A fitted model's guesses for real and hypothetical materials (not first-principles results)

* Lu₃Al₂O in Fd3̄m, neutral aluminum monovacancy (V_Al), Al-rich limit: ML-DFT-r2SCAN ΔE_f 2.08 eV
* Si2RhPd in Fm-3m, neutral Pd vacancy, Pd-rich: ML-DFT-r2SCAN ΔE_f 0.46 eV
* KLi₅As₂W₂O₁₄ in Cc, neutral oxygen monovacancy (V_O), O-rich limit: ML-DFT-HSE06 ΔE_f 1.74 eV
* GdBiSe₃ in Pnma, neutral selenium monovacancy (V_Se), Se-rich limit: ML-r2SCAN+rVV10 ΔE_f 2.22 eV
* SiSe₂ in Ibam, neutral selenium monovacancy (V_Se), Se-rich limit: ML-r2SCAN+rVV10 ΔE_f 2.07 eV
* La₆Ir₃Pt in R3, neutral iridium monovacancy (V_Ir), Ir-rich limit: ML-DFT-r2SCAN ΔE_f 1.71 eV
* NiZnGe in P4/nmm, neutral Zn vacancy, Zn-rich: ML-DFT-r2SCAN ΔE_f 0.78 eV
* NiFeO₃ in R3̄, neutral oxygen monovacancy (V_O), O-rich limit: ML-DFT-r2SCAN ΔE_f 2.76 eV